# Estimates from a network trained on simulations

Task: estimate the ML-r2SCAN result for HgNa2S2 in No. 72.
Answer: static dielectric constant 11.5

Task: estimate the ML-r2SCAN result for O6Sr2TaTm in No. 14.
Answer: static dielectric constant 26.7

Task: estimate the ML-r2SCAN result for SrAg2SnTeS3 in P1.
Answer: static dielectric constant 15.3

Task: estimate the ML-r2SCAN+U, with HSE06's ε∞ result for Fe3K4MgO16P4 in No. 2.
Answer: static dielectric constant 8.4

Task: estimate the ML-PBEsol+U result for BaO3Pd in No. 166.
Answer: static dielectric constant 21.1

Task: estimate the ML-r2SCAN result for Rb2CdAg6Se5 in P-6.
Answer: static dielectric constant 14.9

Task: estimate the ML-PBEsol result for CaSiN2 in Pna21.
Answer: static dielectric constant 12.9

Q: What does ML-r2SCAN and HSE06 give for Fe2MnO14Sc4Te in No. 65?
A: The static dielectric constant is 21.2.

Q: What does ML-r2SCAN give for LaMnFeS4 in Imma?
A: The static dielectric constant is 20.6.

Task: estimate the ML-r2SCAN result for AlCo2Nb2Sb in No. 122.
Answer: static dielectric constant 34.4

Task: estimate the ML-r2SCAN result for orthorhombic iron disilicide.
Answer: static dielectric constant 38.5

Q: What does ML-r2SCAN+U+rVV10 and HSE06 give for Ag3Br5Co in No. 140?
A: The static dielectric constant is 8.6.

Q: What does ML-r2SCAN give for potassium perchlorate in No. 15?
A: The static dielectric constant is 4.88.

Task: estimate the ML-r2SCAN and r2SCAN+rVV10 result for AgMg2AlTe4 in I-42m.
Answer: static dielectric constant 8.2

Q: What does ML-r2SCAN give for AuHfNaO3 in No. 2?
A: The static dielectric constant is 11.9.

Q: What does ML-r2SCAN+U, with HSE06's ε∞ give for NiP2O6 in P-1?
A: The static dielectric constant is 5.35.

Q: What does ML-HSE06 give for Mg2SbN3 in Cmc21?
A: The static dielectric constant is 8.8.

Task: estimate the ML-r2SCAN and r2SCAN+rVV10 result for BiS3Y in No. 11.
Answer: static dielectric constant 24.4

Task: estimate the ML-r2SCAN and r2SCAN+rVV10 result for As4Se7Sn in No. 216.
Answer: static dielectric constant 79

Task: estimate the ML-r2SCANh result for CuNbO3 in R-3c.
Answer: static dielectric constant 122

Task: estimate the ML-r2SCAN result for BaInMg2O12Sb2V in No. 146.
Answer: static dielectric constant 15.9

Task: estimate the ML-r2SCAN result for AgSbSr in No. 62.
Answer: static dielectric constant 20.7

Task: estimate the ML-r2SCAN and HSE06 result for O6SrTcTe in No. 149.
Answer: static dielectric constant 10.4

Task: estimate the ML-r2SCAN result for AlBa6Ir2O12Sc in No. 123.
Answer: static dielectric constant 17.7

Task: estimate the ML-r2SCANh result for CaV2O6 in C2/m.
Answer: static dielectric constant 9.8

Q: What does ML-r2SCAN and HSE06 give for HfO4Zn2 in No. 166?
A: The static dielectric constant is 14.8.

Q: What does ML-r2SCANh give for O4SSr2W in No. 13?
A: The static dielectric constant is 12.8.

Task: estimate the ML-r2SCAN result for ScNbRh2Bi2 in Pmn21.
Answer: static dielectric constant 27.4

Task: estimate the ML-r2SCAN result for MgO4V2 in No. 227.
Answer: static dielectric constant 11.4

Task: estimate the ML-r2SCAN result for NOS2Y3 in No. 12.
Answer: static dielectric constant 14.2

Task: estimate the ML-r2SCAN+U, with HSE06's ε∞ result for Na3CeY2O6 in C2/m.
Answer: static dielectric constant 14.2

Task: estimate the ML-r2SCAN result for LuBi2O4Cl in P4/mmm.
Answer: static dielectric constant 24.0